Estimated by a model fitted to DFT

Calculations on a film of tetragonal Zr3Ge(100) on tetragonal PaAs2(001) with estimated r2SCAN+rVV10 yield a work of separation per unit area of 2.52 J m⁻². With estimated r2SCAN+rVV10, we obtain for Fm-3m HfC(100) on P3121 Te(10-10) (remark: this method failed a lab check: work of separation) a work of separation per unit area of 0.83 J m⁻². With estimated r2SCAN+rVV10, we obtain for Pm-3m MgAu(110) on R-3m RbTbSe2(10-11) (remark: this method failed a lab check: work of separation) a work of separation per unit area of 0.52 J m⁻². Calculations on a film of Pu2C3-type Y2C3(100) on rhombohedral SrCN2(01-12) with estimated r2SCAN+rVV10 (remark: this method failed a lab check: work of separation) yield a work of separation per unit area of 0.95 J m⁻². With estimated r2SCAN+rVV10, we obtain for a film of tetragonal FePt(001) on rhombohedral CuInO2(11-20) (remark: this method failed a lab check: work of separation) a work of separation per unit area of 2.01 J m⁻². With estimated r2SCAN+rVV10, we obtain for a film of cubic Cs2TeBr6(100) on cubic PbTiO3(100) a work of separation per unit area of 0.21 J m⁻². Calculations on a film of tetragonal Ir3Si(101) on orthorhombic IrGe(001) with estimated r2SCAN+rVV10 yield a work of separation per unit area of 3.46 J m⁻². Calculations on Pd(111) on C-ended Ti3AlC(111) (antiperovskite structure) with estimated r2SCAN+rVV10 (remark: this method has passed no lab check, and failed one on pairs that react) yield an interface separation energy of 4.45 J m⁻². With estimated r2SCAN+rVV10, we obtain for a film of hexagonal MoSe2(0001) on spinel ZnCr2O4(111) a work of separation per unit area of 0.31 J m⁻². With estimated r2SCAN+rVV10, we obtain for a film of L12 ThRh3(110) on orthorhombic Ba2ZnSb2(010) (remark: this method failed a lab check: work of separation) a work of separation per unit area of 2.06 J m⁻². With estimated r2SCAN+rVV10, we obtain for a film of tetragonal ZnSiAs2(110) on orthorhombic InGaN2(100) [wurtzite (11-20)] a work of separation per unit area of 1.38 J m⁻². With estimated r2SCAN+rVV10, we obtain for a film of orthorhombic Cu3Sn(100) on orthorhombic FeP2(010) (remark: this method failed a lab check: work of separation) a work of separation per unit area of 2.36 J m⁻². With estimated r2SCAN+rVV10, we obtain for a film of hexagonal TiB2(10-12) on cubic Mo3Si(100) a work of separation per unit area of 4.41 J m⁻². With estimated r2SCAN+rVV10, we obtain for Fm-3m Cu(111) on Pm-3m TiRe(100) a work of separation per unit area of 3.96 J m⁻². With estimated r2SCAN+rVV10, we obtain for a Mg(0001) coating on LiGaO2(100) (remark: this method failed a lab check: a work of adhesion's change between two substrates) an interface separation energy of 1.59 J m⁻². With estimated r2SCAN+rVV10, we obtain for Fm-3m La(100) on F-43m TaRuSb(100) (remark: this method failed a lab check: work of separation) a work of separation per unit area of 2.54 J m⁻². Calculations on Im-3m Ta(100) on C2/m Nb2Se(100) with estimated r2SCAN+rVV10 yield a work of separation per unit area of 3.12 J m⁻². With estimated r2SCAN+rVV10, we obtain for a film of orthorhombic Ag3Sn(100) on orthorhombic CaSO4(100) (remark: this method failed a lab check: work of separation) a work of separation per unit area of 0.39 J m⁻². With estimated r2SCAN+rVV10, we obtain for a film of 1T-PtTe2(0001) on tetragonal BaSe3(101) (remark: this method failed a lab check: work of separation) a work of separation per unit area of 0.39 J m⁻². Calculations on a film of cubic Ni3Ge(110) on ζ-Fe2N-type V2C(110) with estimated r2SCAN+rVV10 yield a work of separation per unit area of 5.75 J m⁻². With estimated r2SCAN+rVV10, we obtain for a film of cubic Cu3Au(110) on 6H SiC(10-10) (remark: this method failed a lab check: work of separation) a work of separation per unit area of 3.04 J m⁻². With estimated r2SCAN+rVV10, we obtain for Fm-3m CaF2(111) on P63mc PbI2(0001) a work of separation per unit area of 0.19 J m⁻². Calculations on a film of monoclinic NbTe2(10-1) on cubic LiCl(100) with estimated r2SCAN+rVV10 (remark: this method failed a lab check: work of separation) yield a work of separation per unit area of 0.21 J m⁻². Calculations on a film of L12 PaIr3(111) on orthorhombic ScAlN2(100) [wurtzite (11-20)] with estimated r2SCAN+rVV10 (remark: this method failed a lab check: work of separation) yield a work of separation per unit area of 2.85 J m⁻². With estimated r2SCAN+rVV10, we obtain for a film of cubic Co2MnSi(111) on tetragonal MgSiAs2(110) (remark: this method failed a lab check: work of separation) a work of separation per unit area of 2.79 J m⁻². Calculations on I4/mmm Y2BiO2(001) on Pnma YScO3(100) with estimated r2SCAN+rVV10 (remark: this method failed a lab check: work of separation) yield a work of separation per unit area of 1.7 J m⁻². With estimated r2SCAN+rVV10, we obtain for a film of cubic LaH2(111) on face-centered cubic Al(100) a work of separation per unit area of 1.55 J m⁻². With estimated r2SCAN+rVV10, we obtain for Pm-3m LaSn3(100) on P4/mmm FePt(101) a work of separation per unit area of 2.66 J m⁻². With estimated r2SCAN+rVV10, we obtain for Pmmn Cu3Al(001) on I4mm BaSrTi2O6(110) [perovskite (100)] (remark: this method failed a lab check: work of separation) a work of separation per unit area of 1.34 J m⁻². Calculations on a film of face-centered cubic Al(100) on orthorhombic NiFe2O4(100) [spinel (110)] with estimated r2SCAN+rVV10 (remark: this method failed a lab check: work of separation) yield a work of separation per unit area of 2.35 J m⁻². Calculations on a film of FeB-type ZrGe(010) on cubic CaS(100) with estimated r2SCAN+rVV10 (remark: this method failed a lab check: work of separation) yield a work of separation per unit area of 0.74 J m⁻². With estimated r2SCAN+rVV10, we obtain for a film of hexagonal MoP(10-11) on CrB-type NiB(010) a work of separation per unit area of 3.43 J m⁻².